Surrogate-model predictions

formula  symmetry  case  functional  remark  result
alpha-Al2O3  R-3c  Zn on Al's site next to interstitial K  ML-HSE  shallow levels aren't counted  transition level above valence band (0/-2) 7.83 eV
wurtzite beryllium monoxide  -  copper-phosphorus pair (CuBe–PBe)  ML-estimated HSE  shallow levels aren't counted  transition level above valence band (-2/-4) 8.8 eV
gallium(III) antimonide  -  beryllium-iron pair (BeGa–FeGa)  ML-estimated HSE  shallow levels aren't counted  transition level above valence band (-1/-2) 0.14 eV
beta-Ga2O3  C2/m  S on O's site next to Si on O's site  ML-HSE  shallow levels aren't counted  transition level above valence band (+2/0) 2.42 eV
zinc-blende Si<sub>0.5</sub>Ge<sub>0.5</sub>  -  palladium-oxygen pair (Pd<sub>Ge</sub>–O<sub>i</sub>), ordered alloy phase  ML-HSE  shallow levels aren't counted  transition level above valence band (-1/-2) 1.07 eV
monoclinic hafnium(IV) oxide  -  silicon-hydrogen pair (Si<sub>O</sub>–H<sub>i</sub>)  surrogate HSE  shallow levels aren't counted  transition level above valence band (+7/+5) 1.56 eV
monoclinic zirconium(IV) oxide  -  tantalum-tantalum pair (TaZr–TaZr)  surrogate HSE  shallow levels aren't counted  transition level above valence band (0/-1) 5.19 eV
zinc monoselenide  -  fluorine-zinc pair (F<sub>i</sub>–Zn<sub>i</sub>)  ML-HSE  shallow levels aren't counted  transition level above valence band (+1/-1) 2.38 eV
anatase (titanium(IV) oxide)  -  silver-hafnium pair (AgTi–HfTi)  ML-predicted HSE  shallow levels aren't counted  transition level above valence band (0/-1) 1.15 eV
gallium monoarsenide  -  indium-lithium pair (InGa–LiGa)  surrogate HSE  shallow levels aren't counted  transition level above valence band (-1/-2) 0.33 eV
zinc-blende carborundum  -  fluorine-nitrogen pair (FC–NC)  ML-HSE  shallow levels aren't counted  transition level above valence band (+1/0) 1.93 eV
low quartz (silicon(IV) oxide)  -  arsenic-copper pair (As<sub>Si</sub>–Cu<sub>i</sub>)  surrogate HSE  shallow levels aren't counted  transition level above valence band (+2/+1) 2.25 eV
rhombohedral lanthanum aluminium oxide  -  germanium-sulfur pair (GeLa–SO)  ML-HSE  shallow levels aren't counted  transition level above valence band (+5/+3) 1.2 eV
antiferrodistortive strontium titanium trioxide  -  iron-lutetium pair (FeTi–LuTi)  ML-estimated HSE  shallow levels aren't counted  transition level above valence band (-2/-3) 3.18 eV
cubic Sc2O3  Ia-3  W on Sc's site next to interstitial F  ML-estimated HSE  shallow levels aren't counted  transition level above valence band (+2/+1) 2.56 eV
hafnium(IV) silicate  No. 141  niobium-rhenium pair (NbSi–ReSi)  ML-predicted HSE  shallow levels aren't counted  transition level above valence band (-3/-4) 7.01 eV
CaF2  Fm-3m  C on Ca's site next to Nb on Ca's site  ML-predicted HSE  shallow levels aren't counted  transition level above valence band (-3/-4) 8.69 eV
zinc monoxide  -  copper-chromium pair (Cu<sub>Zn</sub>–Cr<sub>i</sub>)  surrogate HSE  shallow levels aren't counted  transition level above valence band (+3/+2) 0.54 eV
zinc-blende GaP  F-43m  Ag on Ga's site next to Sn on Ga's site  ML-estimated HSE  shallow levels aren't counted  transition level above valence band (0/-1) 0.56 eV
elemental silicon  -  cobalt-silicon pair (Co<sub>i</sub>–Si<sub>i</sub>)  surrogate HSE  shallow levels aren't counted  transition level above valence band (0/-1) 0.95 eV
C  Fd-3m  As on C's site next to Au on C's site  estimated HSE  shallow levels aren't counted  transition level above valence band (+1/0) 0.67 eV
rutile germanium(IV) oxide  No. 136  sulfur-strontium pair (SO–SrGe)  ML-predicted HSE  shallow levels aren't counted  transition level above valence band (+2/0) 1.68 eV
InGaZnO4  P2/m  Re on Zn's site next to interstitial N, an ordered alloy  ML-predicted HSE  shallow levels aren't counted  transition level above valence band (+3/+2) 1.48 eV
ordered Hf<sub>0.5</sub>Zr<sub>0.5</sub>O<sub>2</sub>  No. 7  lanthanum-manganese pair (LaZr–MnZr), ordered alloy phase  surrogate HSE  shallow levels aren't counted  transition level above valence band (+2/+1) 0.56 eV
bixbyite diindium trioxide  No. 206  carbon-germanium pair (CIn–GeIn)  ML-HSE  shallow levels aren't counted  transition level above valence band (+3/+2) 0.28 eV
Si2N2O  Cmc21  vacancy of N next to interstitial Na  ML-estimated HSE  shallow levels aren't counted  transition level above valence band (0/-1) 5.16 eV
zinc-blende ZnS  No. 216  beryllium-manganese pair (Be<sub>i</sub>–Mn<sub>i</sub>)  ML-predicted HSE  shallow levels aren't counted  transition level above valence band (+3/+2) 1.62 eV
aluminium nitride  -  potassium-rhenium pair (KAl–ReAl)  ML-predicted HSE  shallow levels aren't counted  transition level above valence band (-2/-3) 5.56 eV
aluminium arsenide  -  barium-carbon pair (BaAl–CAs)  ML-predicted HSE  shallow levels aren't counted  transition level above valence band (-1/-2) 1.32 eV
cubic yttrium sesquioxide  -  zirconium-sodium pair (Zr<sub>Y</sub>–Na<sub>i</sub>)  ML-estimated HSE  shallow levels aren't counted  transition level above valence band (+1/0) 4.89 eV
zinc telluride  -  chlorine-hydrogen pair (Cl<sub>Te</sub>–H<sub>i</sub>)  estimated HSE  shallow levels aren't counted  transition level above valence band (+2/0) 0.7 eV
indium monophosphide  -  strontium-zinc pair (SrIn–ZnIn)  surrogate HSE  shallow levels aren't counted  transition level above valence band (0/-2) 0.43 eV